Crystal; Symmetry; System; Theory; Remark; Result
Mg₂HfS₄; Pnma; -; ML-r2SCAN meta-GGA; -; shear modulus 35.7 GPa
CrPd₆Au; P4/mmm; (112) surface; ML-r2SCAN meta-GGA; -; work function 4.98 eV
Mg2Cl3Br; P-3m1; -; ML-HSE06 hybrid DFT; -; electronic permittivity 2.86
NaPO₃ (sodium metaphosphate); P2₁/c; -; ML-r2SCAN meta-GGA; -; hole mass 16.7 m_e
Ru(101̄0)/BaNb₂O₆(010) interface; -; -; ML-r2SCAN+rVV10 with HSE06 band edges; this method failed a lab check; electron barrier 0.41 eV
film of Ni₂In₃(101̄0) on ScAlN₂(100) [wurtzite (11-20)]; -; -; ML-r2SCAN+rVV10; this method failed a lab check; work of separation 1.74 J/m²
LiTa₂Se₄; Pnnm; neutral lithium monovacancy, Li-rich; ML-r2SCAN+rVV10; -; defect formation energy 1.87 eV
glassy Ge₆Si₁₉As₅₆S₁₉ (at.%); -; -; ML-r2SCAN+rVV10; a learned potential made the glass; formation energy -0.11 eV/atom
C₈H₁₀FeO₄; P1̄; neutral oxygen monovacancy, O-rich; ML-r2SCAN meta-GGA; -; defect formation energy 3.79 eV
Ca₄SiS₂; Cmcm; -; ML-r2SCAN meta-GGA; -; estimated band gap 0.04 eV
LaGaO₃/NaSbO₃ heterostructure (substrate: BaSn₀.₂₅Ti₀.₇₅O₃(001)); -; -; an ML model of a dielectric-dependent hybrid+SOC; this method failed a lab check; hole barrier from the first layer into the second 0.51 eV
a-SiO₂/a-HfO₂ interface with Sr–Na oxide interlayer (cation ratio 75:25); -; -; ML-r2SCAN meta-GGA; "a learned potential made the glass; this method failed a lab check; the HfO2 is largely crystalline"; threshold shift -1.323 V
SiGe (Ge fraction 0.71875)/InAs heterostructure (substrate: AlAs₀.₇₅Sb₀.₂₅(001)); -; -; ML-HSE06+SOC; this method failed a lab check; electron barrier from the first layer into the second -0.41 eV
LaGdO₂; C2/m; (310) surface; ML-DFT-LDA; -; work function 2.82 eV
P63/mmc Lu(10-10) on P3121 GeO2(10-11); -; -; ML-r2SCAN+rVV10 with HSE06 band edges; this method failed a lab check; electron barrier 0.13 eV
Ba₃Tl₂Pb₂Se₁₂; I4̄m2; at 300 K; ML-r2SCAN+rVV10; -; isotopically pure lattice thermal conductivity 0.45 W/(m K)
P-3m1 MgCl2(0001) on P42/mnm TiO2(110); -; -; ML-r2SCAN+rVV10; this method failed a lab check; work of separation 0.20 J/m²
Ta (elemental tantalum); Im3̄m; isolated In solute atom; ML-r2SCAN meta-GGA; -; heat of solution from its element 0.12 eV
HfPd6Au2; C2/m; Hf and Au on each other's sites, charge: 0; ML-r2SCAN meta-GGA; -; energy to exchange two nearby atoms 0.87 eV
Sc₅Co₄Ir; P4/mmm; (001) surface; ML-r2SCAN meta-GGA; -; work function 3.80 eV
GaTc₂Ag₁₂Sn; P6̄2m; -; ML-r2SCAN meta-GGA; -; resistivity at 300 K 25.7 μΩ cm
Rh₈AuB₂; C2/m; -; ML-r2SCAN meta-GGA; -; plasma frequency 3.63 eV
MgTaIr₂; Fm3̄m; (110) surface; ML-r2SCAN meta-GGA; -; surface energy 1.63 J/m²
NaF(110) (rock salt type)/Cu(001) interface; -; -; ML-r2SCAN+rVV10 with HSE06 band edges; -; electron barrier 3.41 eV
TaNi2Se6; Pca21; -; ML-PBEsol+SOC; -; resistivity at 300 K 123 μΩ cm
In₂O₃(011̄2) (corundum structure)/Ir(001) interface; -; -; ML-r2SCAN+rVV10; this method failed a lab check; work of separation 2.36 J/m²
PbGeO3; I4/m; (110) surface; ML-r2SCAN meta-GGA; -; ionization potential 5.35 eV
Mn6B2N; P-6m2; -; ML-GGA-PBEsol; -; estimated band gap 0.00 eV
LaAl₀.₇₅Sc₀.₂₅O₃/La₀.₅Bi₀.₅ScO₃ heterostructure (substrate: CaTiO₃(001)); -; -; an ML model of a dielectric-dependent hybrid+SOC; this method failed a lab check; hole barrier from the first layer into the second -1.10 eV
Zr₃Sn₂Se₈; C2/m; tantalum atom occupying a zirconium lattice site; ML-DD-RSH-CAM; further charges may be stable; transition level above valence band (0/-1) 0.89 eV
TiS₂(0001)/TiO₂(100) [P4₂/mnm] junction; -; -; ML-r2SCAN+rVV10 with HSE06 band edges; -; valence offset (film less substrate) 2.06 eV
C₇H₉AlNO₇P₂; P1̄; -; ML-HSE06 hybrid DFT; -; estimated band gap 4.58 eV